Output of a DFT surrogate for real and hypothetical materials (not simulated directly)

With ML-HSE, we obtain for Ba2CrAs3 (Fmmm) a predicted band gap of 0.00 eV.
Calculations on CaAcIrO6 (P-31c) with ML-HSE yield a predicted band gap of 0.28 eV.
Calculations on Ba2AsI (R-3m, rhombohedral) with ML-DD-r2SCANH with spin-orbit coupling yield a predicted band gap of 2.11 eV.
Calculations on Bi2CuCoO6 (Pnma) with ML-DD-r2SCANH with spin-orbit coupling yield a predicted band gap of 1.13 eV.
Calculations on Zr3AlSiSb4Pt4 (Cmcm, orthorhombic) with ML-HSE yield a predicted band gap of 0.00 eV.
Calculations on Cs2NaSrLiCaSe4 (I-42m, tetragonal) with ML-DD-r2SCANH with spin-orbit coupling yield a predicted band gap of 4.36 eV.
With ML-HSE, we obtain for KFeTl4P4O14 (P-1, triclinic) a predicted band gap of 3.37 eV.
With ML-HSE, we obtain for K2ZnPd2O6 (C2/m, monoclinic) a predicted band gap of 3.03 eV.